Properties predicted by machine learning for known or invented materials (not simulated directly).

a-SnO₂-HfO₂-ZrO₂ (25 mol% HfO₂ and 21 mol% ZrO₂, balance SnO₂) by ML-r²SCAN+rVV10 (remark: a learned potential made the glass) => ΔEf -2.63 eV/atom
a-Si₀.₆₈Al₀.₃₂O₁.₀₆N₀.₅₂ by ML-r²SCAN+rVV10 (remark: a learned potential made the glass) => ΔEf -2.32 eV/atom
amorphous Ni83Sr12Zr5 oxide by ML-r²SCAN+rVV10 (remark: a learned potential made the glass) => ΔEf -1.74 eV/atom
a-In₂O₃-WO₃-SnO₂ (27.3 mol% WO₃ and 21.2 mol% SnO₂, balance In₂O₃) by ML-r²SCAN+rVV10 (remark: a learned potential made the glass) => ΔEf -1.89 eV/atom
a-Bi₂O₃-Ta₂O₅-TeO₂-Y₂O₃ (26.3 mol% Ta₂O₅, 24.6 mol% TeO₂ and 11.4 mol% Y₂O₃, balance Bi₂O₃) by ML-r²SCAN+rVV10 (remark: a learned potential made the glass) => ΔEf -2.26 eV/atom
amorphous Cu66Ta23B11 by ML-DFT-r2SCAN (remark: a learned potential made the glass) => ΔEf 0.08 eV/atom
a-Si₀.₈₆W₀.₀₉Hf₀.₀₅O₀.₄₁N₁.₁₂ by ML-r²SCAN+rVV10 (remark: a learned potential made the glass) => ΔEf -1.49 eV/atom
amorphous Si36B29Bi22Fe13 oxynitride with 16% N by ML-r²SCAN+rVV10 (remark: a learned potential made the glass) => ΔEf -2.14 eV/atom
a-SnO₂-MgO-SiO₂ (16 mol% MgO and 14 mol% SiO₂, balance SnO₂) by ML-r²SCAN+rVV10 (remark: a learned potential made the glass) => ΔEf -2.05 eV/atom
a-La₀.₂₅Se₀.₇₅ by ML-r²SCAN+rVV10 (remark: a learned potential made the glass) => ΔEf -1.09 eV/atom
a-ZrO₂-CaO-HfO₂-Y₂O₃ (28.9 mol% CaO, 26.7 mol% HfO₂ and 11.1 mol% Y₂O₃, balance ZrO₂) by ML-r²SCAN+rVV10 (remark: a learned potential made the glass) => ΔEf -3.64 eV/atom
amorphous Co₇₄P₂₆ alloy by ML-DFT-r2SCAN (remark: a learned potential made the glass) => ΔEf -0.17 eV/atom
a-Si₅₆C₃₆O₈ (density 2.712 g/cm³) by ML-r²SCAN+rVV10 (remark: a learned potential made the glass) => ΔEf -0.15 eV/atom
a-Al₂O₃-BaO-SiO₂-SnO₂ (27.3 mol% SiO₂, 24.2 mol% Al₂O₃ and 13.7 mol% SnO₂, balance BaO) by ML-r²SCAN+rVV10 (remark: a learned potential made the glass) => ΔEf -3.02 eV/atom
amorphous Si46W27Pb21Al6 oxide by ML-r²SCAN+rVV10 (remark: a learned potential made the glass) => ΔEf -2.52 eV/atom
a-Se₅₇Ge₁₇Ga₁₄Ag₁₂ by ML-r²SCAN+rVV10 (remark: a learned potential made the glass) => ΔEf -0.30 eV/atom